Machine-learning estimates, not calculations

ML-predicted HSE06 predicts that La substituting for Hf and the Ba-on-Hf substitution side by side in monoclinic HfO2 (remark: shallow levels aren't counted) has a transition level above valence band (0/-1) of 0.93 eV.